Estimates, from a fitted model

# ML-estimated atomic volume [Å³/atom]; ML-estimated heat conductivity [W m⁻¹ K⁻¹]
F2H4IOPTe8 [P-1]: 24.0 0.71
H₉TeY₇Cl₂: 15.50 10.6
Li₃Na₈MgS₆H₂O₃₆: 12.91 1.23
MnS₄Cl₃O₄: 21.3 1.99
Sr2HN: 19.74 2.72
(NH₄)₂AgFeCl₆: 14.37 1.00
LiPbClO: 18.94 1.25
CoAs₃H₁₆N₄O₁₁: 9.45 1.34